Machine-learning estimates, not calculations

We ran estimated HSE06 on a complex of substitutional Mg on the La site and one F atom in an interstitial position at nearest-neighbour separation in rhombohedral LaAlO3 (remark: shallow levels aren't counted) and found that its position of the 0/-1 level above the VBM is 1.1 eV. We ran ML-estimated HSE06 on the nearest-neighbour configuration of the Ti monovacancy and P at a site normally held by O in anatase TiO2 and found that its energy released by the reaction P_O(-1) + v_Ti(-4) → P_O–v_Ti(-5) is 0.25 eV. When In_int carrying total charge +3 in silicon is calculated with surrogate r2SCAN, the hopping barrier for long-range diffusion is 1.36 eV. When Te occupying one O site and one Sc atom in place of a host Hf atom on neighbouring sites in polar orthorhombic HfO2 is calculated with ML-predicted HSE06 (remark: shallow levels aren't counted), the transition level for -1/-3 relative to the VBM is 5.76 eV.